Machine-learning estimates, not calculations

Al(001)/scheelite-type BaWO$_{4}$(101) stack by ML-estimated r²SCAN+rVV10 (remark: this method failed a lab check: a work of adhesion's change between two substrates) -> work of separation (WoS) 0.57 J m-2
Ta$_{4}$AlC$_{3}$(0001) (P6$_{3}$/mmc) on Hf$_{2}$Ge(112) (I4/mcm) by ML-estimated r²SCAN+rVV10 -> work of interfacial separation 4.27 J m-2
Bi$_{4}$Si$_{3}$O$_{12}$(110) (I-43d) on SrZrO$_{3}$(110) (Pm-3m) by ML-estimated r²SCAN+rVV10 -> work of interfacial separation 1.15 J m-2
Cu$_{2}$SnTe$_{3}$(121) (Imm2) on NiSi(111) (Pnma) by ML-estimated r²SCAN+rVV10 -> work of interfacial separation 1.78 J m-2
ZrSi$_{2}$(010) (Cmcm) on Al(110) (Fm-3m) by ML-estimated r²SCAN+rVV10 -> work of interfacial separation 2.31 J m-2
TiSe$_{2}$(0001) (P-3m1) on LaSeF(0001) (P6$_{3}$/mmc) by ML-estimated r²SCAN+rVV10 (remark: this method failed a lab check: work of separation) -> work of interfacial separation 0.29 J m-2
Mo$_{2}$N(001) (I4$_{1}$/amd) on NiB(111) (Cmcm) by ML-estimated r²SCAN+rVV10 -> work of interfacial separation 3.23 J m-2
PtSi(100) (Pnma) on V$_{2}$AlC(0001) (P6$_{3}$/mmc) by ML-estimated r²SCAN+rVV10 -> work of interfacial separation 4.36 J m-2
W(100) (Im-3m) on Co$_{2}$Si(100) (Pnma) by ML-estimated r²SCAN+rVV10 -> work of interfacial separation 6.53 J m-2
V$_{3}$Ge(110) (Pm-3n) on RbCl(100) (Fm-3m) by ML-estimated r²SCAN+rVV10 (remark: this method failed a lab check: work of separation) -> work of interfacial separation 0.57 J m-2
Fm-3m BaSe(100) on P213 RuGe(100) by ML-estimated r²SCAN+rVV10 -> work of interfacial separation 1.5 J m-2
V$_{3}$Si(100) (Pm-3n) on Mn$_{2}$Au(103) (I4/mmm) by ML-estimated r²SCAN+rVV10 -> work of interfacial separation 3.32 J m-2
TiH$_{2}$(101) (I4/mmm) on ZrSi$_{2}$(010) (Cmcm) by ML-estimated r²SCAN+rVV10 -> work of interfacial separation 2.61 J m-2
CuMnAs(001) (P4/nmm) on Sr$_{2}$Nb$_{5}$O$_{9}$(001) (P4/mmm) by ML-estimated r²SCAN+rVV10 -> work of interfacial separation 1.35 J m-2
P-4m2 InGaAs2(100) [zincblende (110)] on R-3m SrZrN2(10-14) by ML-estimated r²SCAN+rVV10 -> work of interfacial separation 0.8 J m-2
Y$_{3}$TaO$_{7}$(010) (C222$_{1}$) on K$_{3}$OI(100) (Pm-3m) by ML-estimated r²SCAN+rVV10 -> work of interfacial separation 1.41 J m-2
Fm-3m Co2MnGa(100) on Pbcm TlF(001) by ML-estimated r²SCAN+rVV10 (remark: this method failed a lab check: work of separation) -> work of interfacial separation 1.04 J m-2
PtSn$_{2}$(111) (Fm-3m) on Ba$_{2}$NF(0001) (R-3m) by ML-estimated r²SCAN+rVV10 (remark: this method failed a lab check: work of separation) -> work of interfacial separation 0.63 J m-2
In(110) (I4/mmm) on AlInN$_{2}$(110) (Pmc2$_{1}$) [wurtzite (10-10)] by ML-estimated r²SCAN+rVV10 (remark: this method failed a lab check: work of separation) -> work of interfacial separation 1.39 J m-2
P42/mnm MgF2(110) on F-43m YPtSb(110) by ML-estimated r²SCAN+rVV10 -> work of interfacial separation 1.11 J m-2
PtSn$_{2}$(111) (Fm-3m) on InS(100) (Pnnm) by ML-estimated r²SCAN+rVV10 (remark: this method failed a lab check: work of separation) -> work of interfacial separation 0.46 J m-2
YRh$_{2}$(110) (Fd-3m) on MgO(100) (Fm-3m) by ML-estimated r²SCAN+rVV10 (remark: this method failed a lab check: work of separation) -> work of interfacial separation 1.18 J m-2
CaGa$_{4}$O$_{7}$(100) (C2/c) on SiS$_{2}$(100) (Ibam) by ML-estimated r²SCAN+rVV10 -> work of interfacial separation 0.45 J m-2
Nb$_{3}$B$_{2}$(110) (P4/mbm) on Ti$_{3}$O(0001) (P-31c) by ML-estimated r²SCAN+rVV10 -> work of interfacial separation 5.57 J m-2